These calculated values have been blurred a little, so none is exact

| formula | space group | system | method | remark | result |
|---|---|---|---|---|---|
| monoclinic hafnium dioxide | - | substitutional Lu impurity at the Hf site neighboring a substitutional Lu impurity at the Hf site | approximate HSE06 | the host may rearrange around Lu_Hf–Lu_Hf(0) | (0/−2) defect level above the top of the valence band 1.28 eV |
| alpha-Al2O3 | R-3c | Ca on Al's site next to Cl on O's site | approximate HSE06 | - | (+1/0) defect level above the top of the valence band 1.05 eV |
| monoclinic ZrO2 | P21/c | Ga on Zr's site next to Hf on Zr's site | approximate HSE06 | the host may rearrange around Ga_Zr–Hf_Zr(+1); the host may rearrange around Ga_Zr–Hf_Zr(+2) | (+2/+1) defect level above the top of the valence band -0.21 eV |
| 4H-carborundum | - | substitutional F impurity at the C site neighboring an interstitial F atom | approximate HSE06 | - | association energy for (F(C)–Fᵢ)⁺² from F(C)⁺³ + Fᵢ⁻¹ (> 0 is attractive) 4.73 eV |
| wurtzite gallium(III) nitride | - | substitutional B impurity at the Ga site neighboring a substitutional Ca impurity at the Ga site | approximate HSE06 | - | association energy for (B(Ga)–Ca(Ga))⁺¹ from B(Ga)⁺¹ + Ca(Ga)⁰ (> 0 is attractive) 0.86 eV |
| wurtzite aluminium nitride | P6₃mc | substitutional Li impurity at the Al site neighboring a substitutional Si impurity at the Al site | approximate HSE06 | - | association energy for neutral pair from neutral constituents (> 0 is attractive) 5.06 eV |
| diamond cubic elemental silicon | - | substitutional B atom neighboring a substitutional Se atom | approximate HSE06 | - | association energy for (B(Si)–Se(Si))⁺¹ from B(Si)⁻¹ + Se(Si)⁺² (> 0 is attractive) 0.66 eV |
| beta-trisilicon tetranitride | - | substitutional Mg impurity at the Si site neighboring a vacancy on the N sublattice | approximate HSE06 | - | association energy for neutral pair from neutral constituents (> 0 is attractive) 4.57 eV |
| zinc-blende gallium(III) arsenide | - | substitutional Mg impurity at the Ga site neighboring a substitutional N impurity at the As site | approximate HSE06 | - | association energy for neutral pair from neutral constituents (> 0 is attractive) 0.61 eV |
| tetragonal hafnium orthosilicate | I4₁/amd | W diffusing interstitially, zircon-type, 2+ charge state, unpaired electrons: 2 | approximate r2SCAN | - | barrier to migration in the [0 0 1] direction 1.15 eV |
| C | Fd-3m | Sn on C's site next to interstitial C | approximate HSE06 | Sn_C–C_i(-1) may not be converged | association energy for (Sn(C)–Cᵢ)⁻¹ from Sn(C)⁰ + Cᵢ⁻¹ (> 0 is attractive) 3.19 eV |
| Sc2O3 | Ia-3 | Au migration by the interstitial mechanism, bixbyite, charge +1 | approximate HSE06 | - | migration barrier in all three dimensions 1.55 eV |
| bixbyite In2O3 | Ia-3 | N on O's site next to W on In's site | approximate HSE06 | the host may rearrange around N_O–W_In(+5); N_O–W_In(+5) may not be converged | (+5/+4) defect level above the top of the valence band 1.1 eV |
| hexagonal boron nitride | P6₃/mmc | Sn diffusing interstitially, hexagonal, 2+ charge state | approximate HSE06 | - | barrier to migration along the (0 0 1) plane 0.31 eV |